Calculated results with some random noise added

approximate HSE06 gives the first-neighbour pair formed by substitutional La on the Al site and an interstitial Cu atom in α-Al2O3 (remark: the host may rearrange around La_Al–Cu_i(-1); the host may rearrange around Cu_i(-1)) a complex binding energy, La_Al(0) + Cu_i(-1) → La_Al–Cu_i(-1) of 0.86 eV. approximate r2SCAN predicts that mobile interstitial Sb with charge +1 in Si3N4 (β-phase) has an energy barrier for diffusion (excluding formation) (along [0 0 1]) of 0.26 eV. approximate HSE06 gives a single In atom replacing Hf with an empty O lattice site as its nearest neighbour in m-HfO2 a +1/-1 ionization level above the VBM of 3.3 eV. approximate HSE06 predicts that a V_C vacancy next to a silicon vacancy in 4H-SiC (P63mc) (remark: v_Si can rearrange into a lower defect) has an association energy for v_C(0) + v_Si(-2) → v_C–v_Si(-2) of 3.63 eV.